Estimated by a model fitted to DFT

ML-predicted r²SCAN+rVV10 gives the Ti(0001)/Ni₂Si(100) interface (remark: this method has passed no lab check, and failed one on pairs that react) a work of separation of 4.54 J/m².
ML-predicted r²SCAN+rVV10 predicts that TaN(10-10) (P-62m)/cubic RbBr(110) (remark: this method failed a lab check: work of separation) has a work of separation of 0.74 J/m².
ML-predicted r²SCAN+rVV10 predicts that cubic Rb₂O(100)/tetragonal YPO₄(110) has a work of separation of 0.33 J/m².
ML-predicted r²SCAN+rVV10 gives tetragonal CdSnAs₂(100)/cubic CuI(100) a work of separation of 0.6 J/m².
ML-predicted r²SCAN+rVV10 gives β-Mo₂N(001)/scheelite-type HfGeO₄(001) (remark: this method failed a lab check: work of separation) a work of separation of 1.87 J/m².
ML-predicted r²SCAN+rVV10 predicts that cubic MgAl₂O₄(111)/triclinic CaGe₂O₅(100) has a work of separation of 2 J/m².
ML-predicted r²SCAN+rVV10 gives trigonal IrGe₄(10-11)/orthorhombic RuSb₂(010) (remark: this method failed a lab check: work of separation) a work of separation of 1.72 J/m².
ML-predicted r²SCAN+rVV10 predicts that fcc Pt(100)/cubic BaSe(100) (remark: this method failed a lab check: work of separation) has a work of separation of 1.52 J/m².
ML-predicted r²SCAN+rVV10 gives triclinic HfZrO₄(101) [baddeleyite (-101)]/orthorhombic Ba₂ZnAs₂(010) a work of separation of 0.78 J/m².
ML-predicted r²SCAN+rVV10 predicts that cubic TaIr₃(100)/MAX-phase Ti₂GaN(0001) has a work of separation of 6.27 J/m².
ML-predicted r²SCAN+rVV10 predicts that tetragonal CuGaS₂(101)/cubic PbTiO₃(110) has a work of separation of 0.79 J/m².
ML-predicted r²SCAN+rVV10 gives tetragonal CoGa₃(111)/α-Cr₂O₃(0001) (remark: this method failed a lab check: work of separation) a work of separation of 1.83 J/m².